Approximate values: calculated results with some random noise added.

Approximate HSE06 puts the binding energy Eb for neutral pair from neutral constituents (> 0 is attractive) for the (S_O–C_O) defect complex in alpha-quartz silica at 0.7 eV.
With approximate HSE06, the binding energy Eb for neutral pair from neutral constituents (> 0 is attractive) for the (Cuᵢ–Zr_Hf) defect complex in monoclinic hafnia (P2₁/c, monoclinic) is about 0.4 eV.
With approximate HSE06, the binding energy Eb for neutral pair from neutral constituents (> 0 is attractive) for the (V_O–Ga_Mg) defect complex in periclase (magnesium oxide) is 1.3 eV.
The approximate HSE06 prediction for the binding energy Eb for neutral pair from neutral constituents (> 0 is attractive) of the (Zn_Ga–Sc_Ga) defect complex in wurtzite gallium nitride is about 0.02 eV.
Density functional theory with approximate HSE06 puts the binding energy Eb for neutral pair from neutral constituents (> 0 is attractive) for the (V_Si–B_Ge) defect complex in zinc-blende SiGe (F4̄3m, cubic, compositionally ordered alloy) at about 0.86 eV.
Approximate HSE06 puts the binding energy Eb for neutral pair from neutral constituents (> 0 is attractive) for the (S_P–Mg_Ga) defect complex in zinc-blende gallium phosphide at 3.02 eV.
In the approximate HSE06 description of the (V_Ti–V_O) defect complex in tetragonal STO (remark: sensitive to the host's soft mode; the perfect host can distort, which the reference lacks; the host may rearrange around v_O–v_Ti(0); the host may rearrange around v_Ti(0); v_Ti can rearrange into a lower defect), the binding energy Eb for neutral pair from neutral constituents (> 0 is attractive) is about 4.68 eV.
Applied to the (V_O–Zn_Al) defect complex in alpha-aluminum oxide (R3̄c, rhombohedral), approximate HSE06 gives the binding energy Eb for neutral pair from neutral constituents (> 0 is attractive) as about 4.24 eV.
The value we adopt for the approximate HSE06 binding energy Eb for neutral pair from neutral constituents (> 0 is attractive) of the (Oᵢ–Al_Y) defect complex in bixbyite yttria is about 0.95 eV.
